All values below are estimates from a machine-learned model of what the named method would give, not calculations or measurements. Some random noise has been added.

The entry for monolayer MoS2 containing As at a site normally held by S and one Na atom adsorbed on the sheet as nearest neighbours records the ML-estimated HSE06 neutral-pair binding energy (positive when the pair is more stable than its separate neutral parts) as about 2.1 eV.
The ML-estimated HSE06 number for the defect-defect binding energy of an extra Ta atom on the monolayer paired with Te on the Se sublattice at nearest-neighbour distance in monolayer MoSe2 (remark: all defects neutral) is about 0.8 eV.
Note on Mg at a site normally held by Be immediately neighbouring a vacancy left by a missing Be atom in BeO: neutral-pair binding energy with ML-estimated HSE06 is about 1.25 eV.
In ML-estimated HSE06, the binding energy (neutral pair relative to its separate neutral parts, positive if bound) associated with N substituting for Sb adjacent to P substituting for Sb in GaSb (F-43m) is 0.21 eV.
Note that the ML-estimated HSE06 neutral-pair binding energy for the C_i defect in the first coordination shell of interstitial Pt in ZrSiO4 (I41/amd) is 4.0 eV.
If you need the binding energy (energy released when two neutral defects form a neutral pair) for the C-on-S substitution in the first coordination shell of substitutional Te on the S site in bulk 2H-WS2, ML-estimated HSE06 gives 0.3 eV.
If you need the pair binding energy for Cl substituting for S adjacent to an interstitial Al atom in ZnS (remark: all defects neutral), ML-estimated HSE06 gives about 0.6 eV.
The pairwise binding energy obtained with ML-estimated HSE06 for the nearest-neighbour configuration of one Al atom in place of a host Sn atom and Li at an interstitial site in rutile SnO2 (remark: all defects neutral) is 2.9 eV.
The ML-estimated HSE06 value of the defect-pair binding energy for β-Si3N4 containing a single Nb atom replacing Si and the H interstitial as nearest neighbours (remark: all defects neutral) is 0.9 eV.
The entry for the 1NN complex of As occupying one O site with the B interstitial in Ga2O3 (remark: all defects neutral) records the ML-estimated HSE06 defect-pair binding energy as 1.6 eV.
The short answer is that the ML-estimated HSE06 pair binding energy for the nearest-neighbour pair of Pd occupying one Ga site and one Zr atom in place of a host Ga atom in GaN (P63mc) (remark: all defects neutral) is 1.3 eV.
The ML-estimated HSE06 number for the binding energy of one Br atom in place of a host O atom and the S interstitial side by side in GeO2 (P3121) (remark: all defects neutral) is 2.7 eV.
